Estimated by a model fitted to DFT

Within surrogate HSE06, Mn on the Si site next to a K_i interstitial in HfSiO4 [I41/amd] is found to have an energy lowering upon pairing, Mn_Si(0) + K_i(+1) → Mn_Si–K_i(+1) of 0.4 eV.
F on N's site next to Sr on Ga's site in α-GaN was studied in estimated HSE06 (remark: shallow levels aren't counted), where its +1/-1 charge-state transition energy above the VBM equals 3.04 eV.
Within ML-estimated r2SCAN, mobile interstitial Ba in charge state +2 in zinc-blende ZnS is found to have a migration barrier of 1.12 eV.
Within estimated HSE06, Li on Ga's site next to Mn on Ga's site in zinc-blende GaAs is found to have a binding energy (attraction positive) for Li_Ga(-1) + Mn_Ga(0) → Li_Ga–Mn_Ga(-1) of 0.45 eV.
Within ML-estimated HSE06, the Mg_Ge-Sb_Ge complex in quartz-type GeO2 (remark: shallow levels aren't counted) is found to have a 0/-1 level below the conduction band minimum of 3.18 eV.
A Be_Y substitution next to interstitial Be in cubic Y2O3 [Ia-3] was studied in estimated HSE06 (remark: shallow levels aren't counted), where its location of ε(+1/-1) above the valence band edge equals 4.69 eV.
The V_Si-N_i pair in zinc-blende SiGe (an ordered alloy) was studied in ML-predicted HSE06 (remark: shallow levels aren't counted), where its -1/-2 charge-state transition energy above the VBM equals 0.98 eV.
Fe on the Al sublattice and the Te-on-N substitution side by side in wurtzite AlN was studied in ML-predicted HSE06, where its neutral-state association energy equals 3.29 eV.
Be on In's site next to Ga on In's site in bixbyite In2O3 was studied in surrogate HSE06 (remark: shallow levels aren't counted), where its transition level above valence band (0/-1) equals 1.27 eV.
The Br_O-Zn_Al complex in α-Al2O3 [R-3c] was studied in ML-estimated HSE06, where its equilibrium binding energy at mid-gap equals 0.96 eV.
The Cl_O-Fe_i complex in wurtzite ZnO was studied in ML-estimated HSE06 (remark: shallow levels aren't counted), where its location of ε(+2/+1) above the valence band edge equals 1.93 eV.
One I atom in place of a host Te atom and a single Cl atom replacing Te on neighbouring sites in zinc-blende CdTe was studied in ML-predicted HSE06, where its binding energy (positive if they attract) (Fermi level at the valence band's top) equals -0.13 eV.